All values below are estimates from a machine-learned model of what the named method would give, not calculations or measurements. Some random noise has been added.

The binding energy (positive if they attract) (between neutral defects) that estimated HSE assigns to a phosphorus–silver defect pair (P_Hf–Ag_Zr) in HfZrO4 (#7, modeled as an ordered alloy) is about 4.35 eV.
The estimated HSE number for the binding energy for neutral pair from neutral constituents (> 0 is attractive) of the Hf<sub>Ge</sub>–Pd<sub>Ge</sub> pair in germanium is 1.6 eV.
The estimated r²SCAN prediction for the segregation energy (energy change on moving the dopant from inside the semiconductor to its most stable interface site) of the Zn-on-Ge substitution at the Yb/Ge(111) interface (remark: an idealized interface) is -1.1 eV.
The value we adopt for the estimated HSE pairing energy (neutral defects, > 0 is attractive) of the chromium-palladium pair (Cr_Be–Pd_i) in wurtzite BeO is about 2.0 eV.
Evaluating the film-substrate work of separation (including relaxation, with the impurity remaining on the surface where it is more stable) for the Ag(001)/SrO(001) (rock salt type) junction incorporating 7.6e14 atoms/cm² of Cl (remark: this method failed a lab check: a work of adhesion's change between two substrates) with estimated r2SCAN+rVV10 gives about 0.8 J/m².
For the Eb for neutral pair from neutral constituents (positive means attraction) for a pair made of Nb in an interstitial position and a native N interstitial in wurtzite AlN (P63mc), the estimated HSE value is 4.3 eV.
In estimated r²SCAN, the segregation energy (best interface site versus semiconductor bulk, negative values favour pile-up) associated with a single Ru interstitial at the interface that Ge(110) forms with CuAl2 (remark: an idealized interface) is -4.2 eV.
The short answer is that the estimated HSE binding energy of the complex (positive means attraction) for neutral pair from neutral constituents for the Nb–Co complex (Nb$_\text{i}$–Co$_\text{Ge}$) in zinc-blende Si$_{0.5}$Ge$_{0.5}$ (ordered alloy) is 1.9 eV.
Modelling an interstitial Cu atom sitting between the Cd film and the Si(100) surface (remark: an idealized interface) with estimated r²SCAN, one finds that the interfacial segregation energy (energy at the preferred interface site, taking the semiconductor interior as zero) is -1.45 eV.
Question: For the interface between Bi(0001) and BiOCl(001) (matlockite type) containing Cl at a dose of 7.4e14 cm^-2 (remark: this method failed a lab check: a work of adhesion's change between two substrates), what is the work of separation in estimated r2SCAN+rVV10? Answer: 0.42 J/m².
Q: What is the estimated r²SCAN segregation energy per atom (most stable interface position minus a position inside the semiconductor) for an extra Ti atom between lattice sites at the plane of contact between a-ScTaO4 and SiGe(100) (remark: an idealized interface; a learned potential made the glass)? A: about -3.74 eV.
Density functional theory with estimated HSE puts the Eb (neutral defects, positive means attraction) for a pair made of vanadium in an interstitial position and a scandium-on-aluminum substitution in rhombohedral LaAlO₃ at 1.02 eV.
This section concerns a pair of adjacent defects in 1L-MoS2 comprising an adsorbed Li atom and one W atom adsorbed on the sheet (remark: all defects neutral), whose pair binding energy in estimated HSE is 1.1 eV.
Note that the estimated HSE E$_b$ (neutral defects, isolated defects minus complex) for F in an interstitial position paired with Mn in an interstitial position in zincblende SiGe (chemically ordered alloy) is about 0.2 eV.
For the CuAu(101)-on-NaF(001) (rock salt type) interface carrying F at 0.50 monolayer coverage (remark: this method failed a lab check: a work of adhesion's change between two substrates), we find the estimated r2SCAN+rVV10 impurity-modified work of separation to be about 0.35 J/m².
With the estimated r2SCAN+rVV10 functional, the work of separation (relaxed separated slabs minus the joined interface, per unit area, with the impurity on its preferred side) for a film of Co(0001) on WO3(001) (monoclinic tungsten trioxide type) with 4.6 O atoms per square nanometre at the interface (remark: this method failed a lab check: a work of adhesion's change between two substrates) works out to about 0.8 J/m².
The estimated HSE prediction for the E_b for neutral pair from neutral constituents (energy released on pairing) of a Cr–Te defect pair (Cr_i–Te_Ge) in α-germanium is 0.86 eV.
